| formula | space group | method | formation energy [eV/atom] |
|---|---|---|---|
| Sm$_{3}$Hf$_{3}$TiB$_{9}$O$_{26}$ | P$\bar{4}$3m | ML-r²SCAN | -3.15 |